Values estimated by a neural network for materials that may not exist (not simulated directly)

At the ML-r²SCAN+rVV10 level, Rb<sub>3</sub>CeU<sub>2</sub>S<sub>6</sub> (P-4m2, no. 115) shows a modulus of rigidity (G) of 24.8 GPa.

At the ML-r²SCAN+rVV10 level, amorphous Si60B36K4 oxide (remark: a learned potential made the glass) shows a formation energy relative to the pure elements of -2.82 eV/atom.

According to ML-HSE06, an oxygen vacancy in KNaLaTaO<sub>5</sub> (P4/nmm, no. 129) (remark: further charges may be stable) has a charge-state transition level (+1/0) referenced to the VBM of 4.15 eV.

According to ML-r2SCAN, the (110) facet of TiPb<sub>2</sub>O<sub>6</sub> (Fdd2, no. 43) has a VBM depth below vacuum of 7.44 eV.

According to ML-HSE06+SOC, the junction between AlAsSb (Sb content 81.25%) and InAs<sub>0.3125</sub>P<sub>0.4375</sub>Sb<sub>0.25</sub> (substrate: InAs(001)) (remark: this method failed a lab check) has a barrier height for holes going from the first layer to the second layer of 0.00 eV.

According to ML-r2SCAN, amorphous Si94Ta6 oxynitride with 40% N (remark: a learned potential made the glass) has an estimated band gap E<sub>g</sub> including band-tail states of 2.57 eV.

At the ML-r2SCAN level, Li3LaAs2 (Pmmn) shows a CBM effective mass of 0.42 m_e.

At the ML-r²SCAN+U level, Cr<sub>3</sub>VO<sub>6</sub> (R3, no. 146) (for T = 300 K) shows a lattice thermal conductivity κ<sub>l</sub> in the absence of isotopic disorder of 27.7 W m-1 K-1.

According to ML-r2SCAN, Zr<sub>2</sub>Co<sub>2</sub>Sn (Cmmm, no. 65) has a B<sub>0</sub> of 119 GPa.

According to ML-r2SCAN, the (10-11) facet of Zn<sub>5</sub>Co<sub>3</sub>Ru<sub>2</sub>Pt<sub>10</sub> (R3m, no. 160) has an E<sub>surf</sub> of 1.87 J m⁻².

According to ML-r2SCAN, PdH on In2AsP(110) has an interfacial energy σ of -0.13 J m⁻².

At the ML model of the study of adsorption in HSE06+D4 (starting from r²SCAN's structures) level, the (331) surface of In3Ga (Fm-3m) shows an E<sub>ads</sub>(F) from HSE06+D4 of -0.57 eV.